Pt3Sn(111) on Al2O3(11−20) (corundum structure) was studied in ML-r2SCAN+rVV10 (remark: this method failed a lab check), where its work of separation (WoS) equals 1.10 J/m².

Ru(0001) on NiSi2(111) (fluorite structure) was studied in ML-r2SCAN+rVV10 (remark: this method failed a lab check), where its work of separation (WoS) equals 4.06 J/m².

Within ML-r2SCAN+rVV10, a film of CuZn(110) on TiAl-ended antiperovskite-structured Ti3AlN(001) (remark: this method failed a lab check) is found to have a work of separation (WoS) of 2.87 J/m².

Within ML-r2SCAN+rVV10, a film of Al(001) on calcite-structured MgCO3(10−14) (remark: this method failed a lab check) is found to have a work of separation (WoS) of 0.33 J/m².

Within ML-r2SCAN+rVV10, Cr(110) on Ta-ended Ta2B(001) (CuAl2 structure) (remark: this method failed a lab check) is found to have a work of separation (WoS) of 4.64 J/m².

Within ML-r2SCAN+rVV10, Al3Sc(111) on LiAlO2(100) (γ-LiAlO2 structure) (remark: this method failed a lab check) is found to have a work of separation (WoS) of 0.53 J/m².

a film of TiAl(101) on M′-fergusonite-structured YTaO4(010) was studied in ML-r2SCAN+rVV10 (remark: this method failed a lab check), where its work of separation (WoS) equals 1.22 J/m².

a film of CuPd(110) on fluorite-structured BaF2(110) was studied in ML-r2SCAN+rVV10 (remark: this method failed a lab check), where its work of separation (WoS) equals 0.50 J/m².